Estimated by a model fitted to DFT

[ML-estimated r²SCAN+rVV10] hexagonal Pm (0001) covered by C11b TaNi2 (112): work of separation W_sep = 3.67 J m⁻²
[ML-estimated r²SCAN+rVV10] V (110) deposited on Ti-terminated Mn5Si3-structured Ti5Si3 (0001) (remark: this method has passed no lab check, and failed one on pairs that react): work of separation W_sep = 3.89 J m⁻²
[ML-estimated r²SCAN+rVV10] polar orthorhombic ZrO2 (110) covered by cubic YZn (110) (remark: this method failed a lab check: work of separation): work of separation W_sep = 2.75 J m⁻²
[ML-estimated r²SCAN+rVV10] Rh (001) deposited on trigonal boria-structured B2O3 (01−11) (remark: this method failed a lab check: a work of adhesion's change between two substrates): work of separation W_sep = 0.55 J m⁻²
[ML-estimated r²SCAN+rVV10] γ-Li3PO4 (101) covered by CsCl-type VTc (100) (remark: this method failed a lab check: work of separation): work of separation W_sep = 1.2 J m⁻²
[ML-estimated r²SCAN+rVV10] TiN (001) deposited on O-terminated delafossite-structured PtCoO2 (0001) (remark: this method has passed no lab check, and failed one on pairs that react): work of separation W_sep = 3.53 J m⁻²
[ML-estimated r²SCAN+rVV10] Ga(010) on WC-ended W2C(110) (ζ-Fe2N structure) (remark: this method has passed no lab check, and failed one on pairs that react): work of separation W_sep = 2.96 J m⁻²
[ML-estimated r²SCAN+rVV10] cubic TbHg (111) covered by α-V3S (101): work of separation W_sep = 2.93 J m⁻²
[ML-estimated r²SCAN+rVV10] 3C-Ag (111) covered by cubic TiW (110) [bcc (110)]: work of separation W_sep = 2.89 J m⁻²
[ML-estimated r²SCAN+rVV10] rhombohedral Al2O3 (01-12) covered by cubic ZrMo2 (111) (remark: this method failed a lab check: work of separation): work of separation W_sep = 2.2 J m⁻²
[ML-estimated r²SCAN+rVV10] cubic NbO (110) covered by hexagonal Nb3Se4 (10-10): work of separation W_sep = 1.4 J m⁻²
[ML-estimated r²SCAN+rVV10] orthorhombic Ir2Si (001) covered by tetragonal Ni2B (101): work of separation W_sep = 4.11 J m⁻²
[ML-estimated r²SCAN+rVV10] cubic FeCo (110) covered by hexagonal LiPd (10-10): work of separation W_sep = 3.76 J m⁻²
[ML-estimated r²SCAN+rVV10] monoclinic InTaO4 (110) covered by cubic Cu3Au (100) (remark: this method failed a lab check: work of separation): work of separation W_sep = 1.57 J m⁻²
[ML-estimated r²SCAN+rVV10] P4/mmm PdHg(101) on P6/mmm NdGa2(0001): work of separation W_sep = 2.47 J m⁻²
[ML-estimated r²SCAN+rVV10] cubic Cu3TaSe4 (110) covered by TiO2 (112) (I41/amd): work of separation W_sep = 0.43 J m⁻²